Neural-network predictions.

ML-DFT-PBEsol run on GaIr₂Sc₃ (P4/mmm) finished: electron-phonon resistivity at 300 K = 13.0 μΩ·cm
ML-DFT-PBEsol run on Pd₄SiZn₃ (P4/mmm) finished: electron-phonon resistivity at 300 K = 11.1 μΩ·cm
ML-DFT (r2SCAN) run on GaTi₂W (P2/m) finished: electron-phonon resistivity at 300 K = 36.0 μΩ·cm
ML-DFT-PBEsol run on FeIn₃ (Pm-3m) finished: electron-phonon resistivity at 300 K = 39.5 μΩ·cm
ML-DFT (r2SCAN) run on Sb₃Sr₃V (I-4m2) finished: electron-phonon resistivity at 300 K = 148 μΩ·cm
ML-DFT (r2SCAN) run on C₉Sb₂Ti₁₀ (R-3m) finished: electron-phonon resistivity at 300 K = 27.4 μΩ·cm
ML-DFT (r2SCAN) run on YFeB2 (Pnma) finished: electron-phonon resistivity at 300 K = 130 μΩ·cm
ML-DFT (r2SCAN) run on Ge₃NbPd₂ (Pmc2₁) finished: electron-phonon resistivity at 300 K = 52 μΩ·cm
ML-DFT (r2SCAN) run on CaMn₂Si₂ (I4/mmm) finished: electron-phonon resistivity at 300 K = 60 μΩ·cm
ML-DFT (r2SCAN) run on HfTi2Nb4 (R-3m) finished: electron-phonon resistivity at 300 K = 89 μΩ·cm
ML-DFT (r2SCAN) run on C₃PY₅ (P2/m) finished: electron-phonon resistivity at 300 K = 125 μΩ·cm
ML-DFT (r2SCAN) run on GePt₃ (C2/m) finished: electron-phonon resistivity at 300 K = 38.4 μΩ·cm
ML-DFT (r2SCAN) run on fluorite-type CrH₂ finished: electron-phonon resistivity at 300 K = 25.9 μΩ·cm
ML-DFT-PBEsol run on Ga₃MnPd₂ (P4/mmm) finished: electron-phonon resistivity at 300 K = 20.0 μΩ·cm
ML-DFT-PBEsol run on CoTi5 (P4/mmm) finished: electron-phonon resistivity at 300 K = 58 μΩ·cm
ML-DFT (r2SCAN) run on C₃GeHf₄ (P6₃/mmc) finished: electron-phonon resistivity at 300 K = 20.6 μΩ·cm
ML-DFT (r2SCAN) run on HfMnSb₂Te₂ (P312) finished: electron-phonon resistivity at 300 K = 81 μΩ·cm
ML-DFT (r2SCAN) run on B₆FeReW (Pnma) finished: electron-phonon resistivity at 300 K = 27.6 μΩ·cm
ML-DFT (r2SCAN) run on AlGa₂Y₆ (P-62m) finished: electron-phonon resistivity at 300 K = 106 μΩ·cm
ML-DFT (r2SCAN) run on AsCuFr (F-43m) finished: electron-phonon resistivity at 300 K = 54 μΩ·cm
ML-DFT-PBEsol run on C₄Ti₃Zr (P6₃) finished: electron-phonon resistivity at 300 K = 17.9 μΩ·cm
ML-DFT (r2SCAN) run on Al₅BGe₃ (P6₃/mcm) finished: electron-phonon resistivity at 300 K = 24.8 μΩ·cm
ML-PBEsol + SOC run on TeTl (R3m) finished: electron-phonon resistivity at 300 K = 75 μΩ·cm
ML-DFT (r2SCAN) run on TiB (Cmcm) finished: electron-phonon resistivity at 300 K = 13.7 μΩ·cm